Surrogate-model predictions

iridium(001) deposited on B-ended ditantalum boride (001) | ML-r2SCAN+rVV10 (remark: this method has passed no lab check, and failed one on pairs that react) | separation work: 5.96 J/m2